Provenance: each value below was estimated by a machine-learned model emulating the named method, and none was calculated or measured. Some random noise has been added.

The table lists the ML-r2SCAN work of adhesion (energy per area to part the interface into relaxed surfaces, leaving the impurity where the energy is lower) for Nb2O5(111) (B-type pentoxide type) coated with Os(0001), with 7.9 B atoms per square nanometre at the boundary (remark: not checked against measurements) as about 2.0 J m-2.
Property: relaxed film-substrate work of separation; system: the interface between Ru(0001) and BaSO4(100) (baryte type) containing 7.8e14 atoms/cm² of B (remark: this method failed a lab check: a work of adhesion's change between two substrates); ML-r²SCAN+rVV10 value: about 0.8 J m-2.
Property: interfacial work of separation (both surfaces relaxed, impurity retained by the one that binds it more strongly); system: CuZn(110) on TaSi2(11-21) (C40 type) with an amount of N equivalent to 0.25 ML where the two meet (remark: this method has passed no lab check, and failed one on pairs that react); ML-r²SCAN+rVV10 value: about 1.97 J m-2.
This section concerns Au(001) in contact with IrO2(101) (rutile type) across an interface containing 0.92 ML of F (remark: this method has passed no lab check, and failed one on pairs that react), whose separation energy per unit area (after relaxation, impurity kept on the side that minimizes the energy) in ML-r²SCAN+rVV10 is 2.2 J m-2.
For Ag(111) in contact with TiSi2(111) (C49 structure) across an interface containing S impurities at 8.7e14 cm⁻² (remark: this method has passed no lab check, and failed one on pairs that react), the work of separation (relaxed separated slabs minus the joined interface, per unit area, with the impurity on its preferred side) expected from ML-r²SCAN+rVV10 is 0.8 J m-2.
The predicted impurity-modified work of separation for Pb(001) in contact with RuSi(110) (caesium chloride type) across an interface containing C at a coverage of 2/3 ML (remark: not checked against measurements), using ML-r2SCAN, is 0.9 J m-2.
The predicted relaxed work of separation (cost per unit area of detaching the film, with the impurity on the more favourable face) for a layer of NiAl(110) on a substrate of WB(112) (α-MoB type) with C at an areal density of 4.3 nm^-2 sandwiched between them (remark: not checked against measurements), using ML-r2SCAN, is 2.38 J m-2.
In ML-r2SCAN, the impurity-modified work of separation associated with the W(110)/S-terminated Ti2SC(0001) (211 MAX type) boundary decorated with Al impurities at 6.8e14 cm⁻² (remark: not checked against measurements) is about 1.60 J m-2.
For reference, the ML-r2SCAN relaxed work of adhesion for Pt(111)/Ga-terminated Ti2GaC(0001) (211 MAX type) with O at an areal density of 7.0 nm^-2 between film and substrate (remark: not checked against measurements) is 3.3 J m-2.
The ML-r2SCAN prediction for the separation energy per unit area (after relaxation, impurity kept on the side that minimizes the energy) of Au(111) on B-terminated NbB2(0001) (aluminium diboride type) with S impurities at 6.0e14 cm⁻² where the two meet (remark: not checked against measurements) is 0.24 J m-2.
Entry for Bi(0001) bonded to ZrO2(-111) (baddeleyite structure) with 5.3 atoms of Mg per square nanometre in between (remark: this method failed a lab check: a work of adhesion's change between two substrates): ML-r²SCAN+rVV10 relaxed film-substrate work of separation = 0.79 J m-2.
Based on ML-r²SCAN+rVV10, the relaxed work of separation (cost per unit area of detaching the film, with the impurity on the more favourable face) for W(110)/TiN(001) (rock salt type) with 8.4 atoms of Zr per square nanometre between film and substrate (remark: this method has passed no lab check, and failed one on pairs that react) is estimated at 2.83 J m-2.
When a film of Ag(111) on MgAl2O4(001) (spinel type) with Si at a coverage of 0.59 ML at the interface (remark: this method failed a lab check: a work of adhesion's change between two substrates) is treated with ML-r²SCAN+rVV10, the film-substrate work of separation (including relaxation, with the impurity remaining on the surface where it is more stable) is 0.3 J m-2.
